Estimated by a model fitted to DFT

surrogate r2SCAN+rVV10 run on PdCu3(100) deposited on Hf3Si2(100) finished: work of separation (WoS) = 4.13 J/m^2
surrogate r2SCAN+rVV10 run on TiW(100) [bcc (100)] deposited on MgAg(110) finished: work of separation (WoS) = 2.43 J/m^2
surrogate r2SCAN+rVV10 run on hexagonal Co(0001) deposited on In(110) finished: work of separation (WoS) = 2.24 J/m^2
surrogate r2SCAN+rVV10 run on Cu3Ge(001) deposited on CuMnAs(001) finished: work of separation (WoS) = 2.87 J/m^2
surrogate r2SCAN+rVV10 run on CuAl(10-1) deposited on Ti3AlC2(0001) finished: work of separation (WoS) = 3.72 J/m^2
surrogate r2SCAN+rVV10 run on MgMoN2(10-12) deposited on PbZrO3(001) finished: work of separation (WoS) = 2.06 J/m^2
surrogate r2SCAN+rVV10 run on CuZn(110) on N-ended Ta2N(11−21) (remark: this method has passed no lab check, and failed one on pairs that react) finished: interfacial cleavage energy = 2.02 J/m^2
surrogate r2SCAN+rVV10 run on VN(100) deposited on MgAl2C2(0001) (remark: this method failed a lab check: work of separation) finished: work of separation (WoS) = 1.54 J/m^2
surrogate r2SCAN+rVV10 run on TaMoN(001) deposited on Nb6C5(11-1) finished: work of separation (WoS) = 2.64 J/m^2
surrogate r2SCAN+rVV10 run on Im-3m Ta(111) on Fm-3m AgBr(100) (remark: this method failed a lab check: work of separation) finished: work of separation (WoS) = 2.53 J/m^2
surrogate r2SCAN+rVV10 run on P4/mmm Sr2Nb5O9(001) on P63/mmc BaAgP(10-10) (remark: this method failed a lab check: work of separation) finished: work of separation (WoS) = 0.74 J/m^2
surrogate r2SCAN+rVV10 run on cubic LaAlO3(110) deposited on BaNiO3(10-10) finished: work of separation (WoS) = 0.98 J/m^2
surrogate r2SCAN+rVV10 run on P4132 Nb3Al2C(110) on P-3m1 NiTe2(0001) finished: work of separation (WoS) = 1.83 J/m^2
surrogate r2SCAN+rVV10 run on Fm-3m AcH2(111) on R-3m YOF(0001) (remark: this method failed a lab check: work of separation) finished: work of separation (WoS) = 0.66 J/m^2
surrogate r2SCAN+rVV10 run on Sr4As2O(001) deposited on Ca4P2O(001) finished: work of separation (WoS) = 0.8 J/m^2
surrogate r2SCAN+rVV10 run on Ni(001) on Ti2N(111) (remark: this method has passed no lab check, and failed one on pairs that react) finished: interfacial cleavage energy = 3.95 J/m^2
surrogate r2SCAN+rVV10 run on Pt3Ge(112) deposited on Ge(110) (remark: this method failed a lab check: work of separation) finished: work of separation (WoS) = 2.54 J/m^2
surrogate r2SCAN+rVV10 run on Mg(0001) deposited on hexagonal GaN(10-10) (remark: this method failed a lab check: work of separation) finished: work of separation (WoS) = 1.93 J/m^2
surrogate r2SCAN+rVV10 run on Nb5B6(010) deposited on Ba2ZnBi2(010) (remark: this method failed a lab check: work of separation) finished: work of separation (WoS) = 1.59 J/m^2
surrogate r2SCAN+rVV10 run on NiSi(001) deposited on Co2MnSi(111) finished: work of separation (WoS) = 4.34 J/m^2
surrogate r2SCAN+rVV10 run on TmMg(100) deposited on MgTiO3(0001) (remark: this method failed a lab check: work of separation) finished: work of separation (WoS) = 2.12 J/m^2
surrogate r2SCAN+rVV10 run on Pm-3m RuAl(110) on P4/mmm CuAu(110) finished: work of separation (WoS) = 3.43 J/m^2
surrogate r2SCAN+rVV10 run on Fm-3m NbN(100) on I-42d ZnGeAs2(110) (remark: this method failed a lab check: work of separation) finished: work of separation (WoS) = 1.3 J/m^2
surrogate r2SCAN+rVV10 run on MoSi2(101) deposited on NdSe(100) finished: work of separation (WoS) = 1.96 J/m^2